crystal & symmetry & system & functional & remark & result \\
\hline
Fe68Ta27Hf5 glass & - & - & ML-DFT-r2SCAN & a learned potential made the glass; the modulus is about 15% above a fully relaxed glass's & elastic modulus (E) 146 GPa \\
Na4RhH5 & I4/mmm & - & ML-DFT-r2SCAN & - & plasma frequency 2.79 eV \\
orthorhombic SnNi6Zn5 & No. 65 & - & ML-DFT-HSE06 & - & predicted electronic band gap 0.00 eV \\
junction between gallium phosphide and Zn0.5625Mg0.4375S0.1875Se0.8125, pseudomorphic on AlP(001) & - & - & ML-HSE06 + spin-orbit coupling & this method failed a lab check & valence band lineup (first layer measured from the second layer) 0.73 eV \\
monoclinic Al4Y2Sr6O15 & No. 5 & Zr(Y), in the growth that favours it most & ML-r2SCAN with HSE06 band edges & further charges may be stable & defect formation energy E^f for a mid-gap Fermi level -1.02 eV \\
Pr3NiGa10 & Pmmm & - & ML-DFT-r2SCAN & - & plasma frequency 3.46 eV \\
orthorhombic Zr2Ba3O7 & No. 42 & O(i), in the growth that favours it most & ML-r2SCAN with HSE06 band edges & further charges may be stable & defect formation energy E^f for a mid-gap Fermi level 1.08 eV \\
tetragonal Fe5Sc3B2 & No. 127 & - & ML-DFT-r2SCAN & - & compression modulus 124 GPa \\
hexagonal close-packed osmium(0001) on cubic boron phosphide (110) & - & - & ML-r2SCAN+rVV10 with HSE06 band edges & this method failed a lab check & n-type Schottky barrier 1.18 eV \\
HfPt3/4H-SiC(0001) Schottky junction & - & - & ML-r2SCAN with HSE06 band edges & this method failed a lab check & n-type Schottky barrier 1.74 eV \\
Al0.375Ga0.625As0.875P0.125/CdS0.8125Se0.1875 on In0.3125Al0.6875As(001) & - & - & ML-HSE06 + spin-orbit coupling & this method failed a lab check & conduction band lineup (second layer measured from the first layer) -0.82 eV \\
chalcopyrite magnesium germanium phosphide (101) with a tetragonal CdZnTe2(100) [zincblende (110)] overlayer, lattice match 2 & - & - & ML-r2SCAN+rVV10 with HSE06 band edges & - & valence band lineup (film measured from the substrate) 0.29 eV \\
Tl3Rh/a-Al2O3 gate stack & - & - & ML-DFT-r2SCAN & a learned potential made the glass & work of adhesion Wad for rigid separation 0.29 J m⁻² \\
triclinic C10H12N4O2PZn & No. 2 & - & ML-r2SCAN+rVV10 & - & effective mass (holes) 9.7 m_e \\
SrH4TeO6 & Pna21 & - & ML-r2SCAN+rVV10 & - & electron effective mass m* 0.59 m_e \\
Cu3Ir/a-SiO2 gate stack & - & - & ML-DFT-r2SCAN & a learned potential made the glass; this method failed a lab check & effective workfunction Φ_eff 4.13 eV \\
trigonal N3AsP2 & No. 156 & - & ML-DFT-r2SCAN & - & ΔEf -0.09 eV per atom \\
SrMgGa3 & I-4m2 & - & ML-DFT-r2SCAN & - & plasma frequency 4.58 eV \\
rhombohedral Hf7Ca2O16 & No. 148 & La(Ca), in the growth that favours it most & ML-r2SCAN with HSE06 band edges & further charges may be stable & defect formation energy E^f for a mid-gap Fermi level -1.43 eV \\
Cu & Fm-3m & Cu migration by the interstitial mechanism, path: the easiest & ML-r2SCAN on a learned potential's paths & - & migration energy 0.07 eV \\
Ta5Hf2 & I4/mmm & (112) surface & ML-DFT-r2SCAN & - & γ_surf 2.40 J m⁻² \\
amorphous Al0.59Ge0.41O1.37N0.223 & - & - & ML-DFT-r2SCAN & a learned potential made the glass & ΔE_form -2.42 eV per atom \\
orthorhombic Ni2NaO4(111) surface & No. 59 & from the bulk band edges & ML-r2SCAN+U & - & IP 5.21 eV \\
triclinic C6H16O4SSn & No. 2 & - & ML-DFT-HSE06 & - & predicted electronic band gap 6.06 eV \\
B1 lithium fluoride (100) on top of tetragonal zinc germanium phosphide (110) & - & - & ML-r2SCAN+rVV10 & this method failed a lab check & interfacial work of separation 0.23 J m⁻² \\
Fe3Sn on amorphous SiO2 & - & - & ML-DFT-r2SCAN & a learned potential made the glass; this method failed a lab check & effective workfunction Φ_eff 4.44 eV \\
rhombohedral AgGa5In5TlTe8S8(10-11) surface & No. 146 & from the bulk band edges & ML-DFT-r2SCAN & - & IP 5.85 eV \\
manganese monosilicide/cadmium telluride (001) Schottky junction & - & - & ML-r2SCAN with HSE06 band edges & this method failed a lab check & n-type Schottky barrier 0.42 eV \\
PTeBr & R3m & - & ML-HSE06+D3 & - & static k value 39.9 \\
amorphous Si18Sb35Se42S5 & - & - & ML-r2SCAN+D3 & a learned potential made the glass & ΔE_form -0.20 eV per atom \\
SrIrCd2 & Cmcm & (001) surface & ML-DFT-r2SCAN & - & γ_surf 0.84 J m⁻² \\
cubic cobalt aluminate (100) on top of tetragonal zinc diphosphide (001) & - & - & ML-r2SCAN+rVV10 & this method failed a lab check & interfacial work of separation 1.47 J m⁻² \\